Estimates from a network trained on simulations for known or invented materials.

Calculations on Cd2Si2As3P (C2) with ML-hybrid DFT (HSE06) yield an estimated band gap of 1.69 eV.